Calculated results with some random noise added

{"compound": "m-hafnium dioxide", "system": "W incorporated on the Hf sublattice complexed with an O interstitial", "method": "approximate HSE06 hybrid DFT", "binding energy E_b (energy released on pairing) for E_F = E_v + E_g/2 [eV]": 0.86}
{"compound": "baddeleyite (zirconium oxide)", "system": "C incorporated on the O sublattice complexed with La incorporated on the Zr sublattice", "method": "approximate HSE06 hybrid DFT", "(-/3-) CTL above the VBM [eV]": 3.65}
{"compound": "HfZrO4", "space_group": "Pc", "system": "Ta on Hf's site next to interstitial H, an ordered alloy", "method": "approximate HSE06 hybrid DFT", "binding energy E_b (energy released on pairing) for E_F = E_v + E_g/2 [eV]": -0.06}
{"compound": "3C-carborundum", "space_group": "#216", "system": "O incorporated on the C sublattice complexed with P incorporated on the Si sublattice", "method": "approximate HSE06 hybrid DFT", "binding energy E_b (energy released on pairing) for n-type limit, E_F = E_c [eV]": 0.86}
{"compound": "elemental silicon-I", "system": "Au at a substitutional site complexed with Te at a substitutional site", "method": "approximate HSE06 hybrid DFT", "(0/-) CTL above the VBM [eV]": 1.11}
{"compound": "monoclinic gallia", "system": "C incorporated on the O sublattice complexed with Cl incorporated on the O sublattice", "method": "approximate HSE06 hybrid DFT", "binding energy E_b (energy released on pairing) for C_O^{×} + Cl_O^{•} -> (C_O-Cl_O)^{•} [eV]": 0.01}
{"compound": "alpha-Al2O3", "space_group": "R-3c", "system": "N on O's site next to Zn on Al's site", "method": "approximate HSE06 hybrid DFT", "binding energy E_b (energy released on pairing) for n-type limit, E_F = E_c [eV]": -0.56}
{"compound": "indium gallium zinc oxide (InGaZnO4)", "space_group": "#10", "system": "Hf incorporated on the In sublattice complexed with W incorporated on the In sublattice, an ordered alloy", "method": "approximate HSE06 hybrid DFT", "binding energy E_b (energy released on pairing) for n-type limit, E_F = E_c [eV]": -0.03}
{"compound": "wurtzite aluminium nitride", "system": "Al-vacancy-assisted migration of Al-site B, triply negative", "method": "approximate HSE06 hybrid DFT", "migration energy in the (0 0 1) plane [eV]": 1.59}